Neural-network predictions (not calculations):

| Formula | Symmetry | Case | Method | Remark | Result |
|---|---|---|---|---|---|
| Ni3Zn | Pm-3m | (110) surface | ML-r2SCAN | - | vacuum work function 4.44 eV |
| amorphous B<sub>0.5</sub>Ba<sub>0.5</sub>O<sub>0.76</sub>N<sub>0.33</sub>–GaN interface | - | - | ML-r2SCAN with hybrid band edges | a learned potential made the glass; this method failed a lab check | electron barrier height 1.51 eV |